Estimates, from a fitted model

Columns: ML-estimated thermal conductivity [W/(m K)]; ML-estimated highest phonon frequency [cm^-1]; ML-estimated Debye temperature [K]
Tb2SiS5: 1.53, 555, 310
CaH4SeO6: 1.37, 2499, 360
YbMg2Pd2: 47.8, 264, 220
Sr2Mg2P3: 3.18, 347, 370
CaSrP2: 2.52, 394, 340
TbSc0.9Y0.1O3: 2.19, 673, 520
Ce0.74Y0.26VO4: 3.43, 885, 410
TaNiSi: 10.1, 440, 410
RbCaF2.97Cl0.03: 2.88, 382, 360
Ba6Sn5S16: 0.90, 353, 260
Mg0.56Cu0.44Ti2S5: 1.44, 422, 370
SrCoNi(PO4)2: 2.60, 1161, 460
Fe3Te3I: 1.74, 258, 170
BaAl2SiS6: 1.08, 604, 310
KHoSnSe4: 0.97, 245, 170
RbAlS2: 1.66, 507, 220
Hf2Co12As7: 2.01, 331, 360
ZnS0.99O0.01 (space group F-43m): 14.4, 318, 340
Sr0.1008Ba0.9072Mg0.984Fe0.005Ni0.003Zr2O6: 3.49, 770, 560
RbH9O5 (space group P21/c): 1.39, 3792, 320
KNa5Te3: 1.86, 167, 200
NbCu3Se0.18S3.82: 3.54, 433, 290
Zr0.5Ti0.5CoAs: 6.7, 321, 440
Gd3TaO7: 1.22, 843, 410
Al0.87B0.13N: 10.6, 956, 940
Sr4NdB3O10: 1.42, 1312, 400
La3HoN4: 2.70, 444, 380
AgGa(MoO4)2: 1.36, 951, 310
TlBiS0.75Te2.25: 0.439, 228, 130
NH4H2VO4 (space group I-42d): 1.62, 3083, 380
Ca0.01Be0.99GeN2: 28.2, 868, 840
P2SO6: 3.71, 1338, 300